Cd$_{6}$TiO$_{8}$ [No. 225], Rh substitutional on Ti / ML-DFT-HSE06 (remark: further charges may be stable) / ε(1-/0) − E$_{v}$ 1.21 eV
Ba$_{3}$Sc$_{4}$O$_{9}$ [No. 166], Zr substitutional on Sc / ML-DD-RSH-CAM (remark: further charges may be stable) / ε(1-/0) − E$_{v}$ 5.58 eV
SrLaAsSe [No. 160], Zr substitutional on La / ML-r²SCAN+rVV10 with HSE06 band edges (remark: further charges may be stable) / ε(1-/0) − E$_{v}$ 1.54 eV
SrHfSi3O9 [P-6c2], Li on Sr's site / ML-DFT-HSE06 (remark: further charges may be stable) / ε(1-/0) − E$_{v}$ 0.70 eV